Estimates, from a fitted model

# ML-estimated energy of formation [eV/atom]; ML-estimated incompressibility [GPa]; ML-estimated highest zone-center phonon frequency [cm⁻¹]; ML-estimated Young modulus [GPa]
TlSb₃ | -0.02 31.6 147 38.0
Fe2CF2 | -1.2 79 913 93
CoMo3S4O22 | -1.6 36.2 1341 58
Cd₆Ge₂NF | -0.14 67 447 57
MnV₅ | -0.09 167 301 146
Cs₂Nb₄Te₁₁ | -0.63 25.0 248 34.4
Cu₀.₈Ni₀.₂AsO₅.₅H₄ | -1.2 44.7 2781 63
RbCdO | -1.1 30.3 425 38.4
YbHgCu₄ | -0.21 107 253 105
BiIrO₃ | -1.0 178 631 170
HBrO₃ | -0.25 17.3 1763 28.9
Li₂SiF₆ | -3.4 42.0 772 65
Sr₄Y₄CrO₁₃ | -3.3 120 742 143
Ir₂CrSi (Fm-3m, no. 225) | -0.46 270 347 281
Na5TaCo2Sb2O12 | -2.0 109 767 128
GdHg₃S₄Cl | -0.9 43.9 361 45.6
FeWS₃ | -0.69 66 429 101
Li₄Ca₃Ga₆B₈O₂₆ | -2.7 83 1359 104
Li₈GeS₆ | -1.3 38.9 475 58
BaCoF₅ | -3.1 41.7 621 59
Fe2GeS5 | -0.53 57 418 73
VNO | -1.5 119 936 156
AgHoF₄ | -3.3 88 442 73
perovskite TmGaO₃ | -3.1 194 690 244